Approximate values from a learned model for real and hypothetical materials (not calculations).

SrZnAsH (P3m1)
functional: ML-r2SCAN meta-GGA
CBM effective mass: 0.214 m_0

interface of GaAs0.375Sb0.625 with In0.3125Al0.6875As grown on In0.25Al0.75As(001)
functional: ML-HSE06 + spin-orbit coupling
remark: this method failed a lab check
valence-band edge of GaAs0.375Sb0.625 above that of In0.3125Al0.6875As: 1.02 eV

Mo15H15F3O (P21)
functional: ML-HSE06 hybrid DFT
estimated band gap Eg: 0.28 eV

Al2 Ni1 S4 (P-3m1, trigonal)
functional: ML-r2SCAN meta-GGA
directionally averaged lattice thermal conductivity κl at room temperature for a monoisotopic composition (Peierls–Boltzmann equation, r2SCAN): 18.7 W/(m K)

Na2CeVF8 (P2/m)
functional: ML-r2SCAN+U and HSE06
electronic part of the relative permittivity (εel): 2.22

hexagonal MoTe2 (0001)/Sm2O2S (0001) heterostructure
functional: ML-r2SCAN+rVV10 with HSE06 band edges
remark: 4f levels left out
valence-band edge of MoTe2 above that of Sm2O2S: 0.69 eV

Ca2 Pd1 (Pnnm, orthorhombic)
functional: ML-r2SCAN meta-GGA
ωp: 2.81 eV

ZnSnP2 (100) with a GaSb (110) overlayer, coincidence cell 2
functional: ML-r2SCAN+rVV10
remark: this method failed a lab check
work of separation: 0.96 J m⁻²

P63mc BeO(10-10) on R-3m RbTbSe2(10-14), fit 2
functional: ML-r2SCAN+rVV10 with HSE06 band edges
remark: 4f levels left out
valence-band edge of BeO above that of RbTbSe2: -3.18 eV

Co1 S3 Ti1 Tl1 (P2_1, monoclinic)
functional: ML-DD-r2SCANH with spin-orbit coupling
estimated band gap Eg: 1.22 eV

Ga4AsAuO9 (Pbam)
functional: ML-r2SCAN meta-GGA
static dielectric constant κ: 12.1

Cs1 S1 Se2 Sn1 (P-1, triclinic), interstitial Sn diffusion, ion charge: 2, path: the easiest
functional: ML-r2SCAN on a learned potential's paths
diffusion energy barrier: 0.52 eV

cubic CdS (110)/Cu2ZnSnSe4 (100) heterostructure
functional: ML-r2SCAN+rVV10 with HSE06 band edges
valence-band edge of CdS above that of Cu2ZnSnSe4: -1.14 eV

interface of ZnS0.625Te0.375 with Hg0.1875Zn0.375Mg0.4375S grown on GaAs(110)
functional: ML-HSE06 + spin-orbit coupling
remark: this method failed a lab check
conduction-band edge of Hg0.1875Zn0.375Mg0.4375S above that of ZnS0.625Te0.375: -0.37 eV

LaNiF6 (P-1)
functional: ML-r2SCAN+U
estimated band gap Eg: 1.32 eV

NaBa2IO6 (Fm-3m), (211) surface
functional: ML-r2SCAN meta-GGA
surface energy γ: 1.01 J m⁻²